Machine-learning estimates, not calculations

zinc-blende GaAs, N on As's site next to Zr on Ga's site | ML-HSE06 | binding energy evaluated at the conduction band's bottom 0.57 eV
3C-SiC (F-43m), single N interstitial directly beside Cl on the C sublattice | estimated HSE06 | energy lowering upon pairing, Cl_C(+1) + N_i(-1) → Cl_C–N_i(0) 1.6 eV